Estimates from a network trained on simulations for possibly hypothetical materials.

GeSiB$_5$ (Cm, #8), temperature: 300 by ML-r2SCAN+rVV10 -> mean κ$_{lat}$ at room temperature with no phonon–isotope scattering (r2SCAN phonon BTE) 80 W/(m K)
ordered FeSe$_{1.5}$S$_{0.5}$ (P3m1, #156) by ML-r2SCAN+rVV10 -> formation enthalpy -0.28 eV atom⁻¹
NaCuTiS3 (Pnma), Cl on S's site, in the growth that favours it most by ML-r2SCAN with HSE06 band edges (remark: further charges may be stable) -> formation energy (E$_F$ = E$_g$/2) 0.43 eV
Bi4Ta2O11 (P-1), Pb on Bi's site, in the growth that favours it most by ML-r2SCAN with HSE06 band edges (remark: further charges may be stable) -> formation energy (E$_F$ = E$_g$/2) 0.03 eV
NaAgZrSe3 (Pmm2) by ML-r²SCAN -> m$_h$* 0.54 m₀
K2Ti2O3Se2 (C2/m) by ML-r²SCAN -> total (electronic + ionic) dielectric constant 14.5
indium (In) (P6$_3$/mmc, #194), dilute Cu solute by ML-r²SCAN -> solution energy relative to the elemental solute 0.75 eV
BaSrY$_2$S$_5$ (Pbam, #55), at 300 K by ML-r²SCAN -> κ$_{lat}$ without phonon-isotope scattering 2.28 W/(m K)